These calculated values have been blurred a little, so none is exact

[approximate HSE06 hybrid DFT] gallium antimonide (GaSb), Te–vacancy defect pair (Te_Sb–V_Ga): transition level below conduction band (-1/-2) = 0.26 eV
[approximate HSE06 hybrid DFT] theta-alumina, Mg–vacancy defect pair (Mg_Al–V_Al) (remark: Mg_Al–v_Al(-3) may not be converged; Mg_Al–v_Al(-4) may not be converged; Mg_Al–v_Al can rearrange into a lower defect): transition level below conduction band (-3/-4) = 3.39 eV
[approximate HSE06 hybrid DFT] monoclinic ZrO2 in P21/c, Cl on O's site next to Y on Zr's site (remark: the host may rearrange around Cl_O–Y_Zr(+2)): transition level below conduction band (+4/+2) = 4.95 eV
[approximate HSE06 hybrid DFT] antiferrodistortive strontium titanate, Mg–vacancy defect pair (Mg_Ti–V_Sr) (remark: sensitive to the host's soft mode; the perfect host can distort, which the reference lacks; the host may rearrange around Mg_Ti–v_Sr(0); Mg_Ti–v_Sr(-4) may not be converged): transition level below conduction band (0/-4) = 2.89 eV